SrBi2 in P21/m by ML-HSE06 => estimated E_gap 0.0 eV